# ML estimates (not simulated directly)

Ta alloyed with Mn (T = 650 K)
functional: ML-DFT (r2SCAN)
free energy of grain boundary segregation: -0.70 eV

Ru alloyed with Sr (T = 900 K)
functional: ML-DFT (r2SCAN)
free energy of grain boundary segregation: -1.63 eV

Al alloyed with Se (T = 550 K)
functional: ML-DFT (r2SCAN)
free energy of grain boundary segregation: -0.91 eV

C in Pd at 550 K
functional: ML-DFT (r2SCAN)
free energy of grain boundary segregation: -0.26 eV

Cl in hcp Co at 450 K
functional: ML-DFT (r2SCAN)
free energy of grain boundary segregation: -1.13 eV

Al alloyed with La (T = 650 K)
functional: ML-DFT (r2SCAN)
free energy of grain boundary segregation: -1.80 eV

Ru alloyed with Tl (T = 500 K)
functional: ML-DFT (r2SCAN)
free energy of grain boundary segregation: -0.98 eV

Ni alloyed with Rh (T = 800 K)
functional: ML-DFT (r2SCAN)
free energy of grain boundary segregation: -0.24 eV

Ni alloyed with Os (T = 500 K)
functional: ML-DFT (r2SCAN)
free energy of grain boundary segregation: -0.16 eV

Al alloyed with Te (T = 900 K)
functional: ML-DFT (r2SCAN)
free energy of grain boundary segregation: -1.07 eV

Ir alloyed with I (T = 900 K)
functional: ML-DFT (r2SCAN)
free energy of grain boundary segregation: -1.75 eV

Cu alloyed with N (T = 750 K)
functional: ML-DFT (r2SCAN)
free energy of grain boundary segregation: -0.58 eV